| Formula | Space group | Functional | Solar energy absorption of an opaque layer [%] |
|---|---|---|---|
| SrCu7 | No. 176 | ML-r²SCAN | 28.7 |
| Ca3Al8Ga4Ni6Ru3 | No. 22 | ML-r²SCAN | 41.7 |
| CaPt2ZnSi2 | P-3m1 | ML-r²SCAN | 36.3 |
| Hf6Zr2Sc2Ga2Sn | No. 42 | ML-r²SCAN | 43.8 |
| Y3Zn4GaAg | Imm2 | ML-r²SCAN | 39.2 |
| Zn2In3Ge9 | Pmmm | ML-r²SCAN | 33.3 |
| BaCu2IrGa | P4/mmm | ML-r²SCAN | 58.0 |
| WAu2Si | No. 123 | ML-r²SCAN | 43.0 |
| IrBe5 | No. 191 | ML-r²SCAN | 46.2 |
| ScAu4ZnGa2 | No. 166 | ML-r²SCAN | 28.1 |
| La4GaSbN | No. 63 | ML-r2SCAN+rVV10 | 54.0 |
| CaSn2Ag9 | No. 53 | ML-r²SCAN | 26.7 |